Learned estimates of DFT results

Crystal	Symmetry	Functional	Imaginary dielectric function ε2 (interband only) at 1.25 eV
VCo5Ir6	Immm	ML-r2SCAN meta-GGA	60